ML estimates for known or invented materials

- La2Ni2Hf3Ge in Cmmm: ML-r2SCAN meta-GGA width of the photon-energy range with hyperbolic dispersion 0.000 eV
- Au(001) on SrMoO4(112) (scheelite structure): ML-r²SCAN+rVV10 (remark: this method failed a lab check) metal–substrate work of adhesion Wa (not exceeding 2σ_metal) 0.57 J m-2